These calculated values have been blurred a little, so none is exact.

Here the band offset CBM(K2S) − CBM(MgO) for antifluorite potassium sulfide (110) on top of B1 magnesium oxide (100) is given by approximate r2SCAN+rVV10 with HSE06 band edges as -1.83 eV.
The band offset CBM(AgGaTe2) − CBM(GeTe) for chalcopyrite silver gallium telluride (110) on top of rhombohedral germanium telluride (11-20), according to approximate r2SCAN+rVV10 with HSE06 band edges, is about -0.21 eV.
[approximate r2SCAN+rVV10 with HSE06 band edges] The band offset CBM(Pb2ZrTiO6) − CBM(KF) for tetragonal PZT 50/50 (110) [perovskite (100)] on top of B1 potassium fluoride (100) is about 0.15 eV.
According to approximate r2SCAN+rVV10 with HSE06 band edges, the band offset CBM(LuTaO4) − CBM(La2O3) for monoclinic lutetium tantalate (010) on top of trigonal lanthanum oxide (0001) equals about -1.24 eV.
Note on monoclinic zirconia(11-1) on top of monoclinic Ba3As14(001): band offset CBM(ZrO2) − CBM(Ba3As14) with approximate r2SCAN+rVV10 with HSE06 band edges is about 1.80 eV.
